# Predictions of a model fitted to DFT for possibly hypothetical materials (not first-principles results)

ML-r2SCAN run on Ga1 Pd3 Sc2 (P3̄m1) finished: N(E_F) = 0.531 per eV per atom